Read every value below as a machine-learned estimate of what the stated method would give, not as a calculation or measurement. Some random noise has been added.

The value we adopt for the estimated r2SCAN segregation energy of Bi substituting for Ge placed at the Sr-on-Ge(111) interface (remark: an idealized interface) is -1.38 eV.
Estimated HSE06 complex binding energy (sum of the two neutral formation energies minus that of the neutral pair) for Zn at an interstitial site as a nearest neighbour of Cr at an interstitial site in Ge (Fd-3m): 0.94 eV.
We report the estimated HSE06 pairwise binding energy for the first-neighbour pair formed by substitutional C on the O site and an extra Au atom between lattice sites in α-quartz SiO2 (remark: all defects neutral) as 2.8 eV.
Entry for interstitial N paired with the Mo interstitial at nearest-neighbour distance in BeO (P63mc): estimated HSE06 neutral-pair binding energy = 6.2 eV.
Q: What is the estimated HSE06 pair binding energy for SrTiO3 containing the V_Sr defect and P on the O sublattice as nearest neighbours (remark: all defects neutral)? A: 3.2 eV.
In this work, the work of separation (relaxed separated slabs minus the joined interface, per unit area, with the impurity on its preferred side) for α-MoB-type MoB(112) coated with Au(111), with 9.5 atoms of N per square nanometre at the boundary (remark: this method has passed no lab check, and failed one on pairs that react) at the estimated r2SCAN+rVV10 level is 1.0 J/m².
The estimated r2SCAN prediction for the bulk-to-interface transfer energy (dopant energy at the best interface site minus that in the semiconductor) of the EuSi2/Ge(110) interface with substitutional Be on the Ge site (remark: an idealized interface) is -1.0 eV.
For a system consisting of the Zr_i defect adjacent to Hf substituting for Si in SiGe, ordered as zinc blende (the real alloy is random), the estimated HSE06 pair binding energy (neutral charge states, negative if unbound) is 1.06 eV.
As for a vacancy on the In sublattice and Ag on the Zn sublattice on neighbouring sites in InGaZnO4 (P2/m), the pair binding strength (energy by which the neutral pair lies below its separate neutral constituents) with estimated HSE06 comes out at 0.8 eV.
Estimated HSE06 pairwise binding energy for Se substituting for Ge directly beside Cu occupying one Ge site in SiGe, ordered as zinc blende (the real alloy is random) (remark: all defects neutral): 1.5 eV.
What does estimated HSE06 give for the binding energy (separated minus paired, all defects neutral) of a pair of adjacent defects in germanium comprising one Pt atom in place of a host Ge atom and the Cd-on-Ge substitution? 0.8 eV.
The value we adopt for the estimated r2SCAN+rVV10 relaxed adhesion energy (work per area to split the interface, minimized over which surface keeps the impurity) of Mo(110) deposited over an amount of S equivalent to 0.67 ML on V-ended cubic perovskite-type SrVO3(001) (remark: this method has passed no lab check, and failed one on pairs that react) is about 0.7 J/m2.
With the estimated r2SCAN functional, the bulk-to-interface segregation energy for a single Al atom replacing Si at the buried interface of Ni2Si-covered SiGe(110) (remark: an idealized interface) works out to -0.9 eV.
For Pd at an interstitial site with H occupying one C site as its nearest neighbour in SiC (P63mc), estimated HSE06 gives the neutral-pair binding energy (positive when the pair is more stable than its separate neutral parts) as 6.1 eV.
In the estimated r2SCAN+rVV10 description of a layer of Pd(001) on a substrate of Sr-ended orthorhombic perovskite-type SrSnO3(010) with 4.6 atoms of F per square nanometre sandwiched between them (remark: this method failed a lab check: a work of adhesion's change between two substrates), the relaxed adhesion energy (work per area to split the interface, minimized over which surface keeps the impurity) is 1.4 J/m2.
We report the estimated HSE06 binding energy (separated minus paired, all defects neutral) for a single P atom replacing S and an added C atom on top of the layer in adjacent positions in the monolayer WS2 lattice as 0.19 eV.
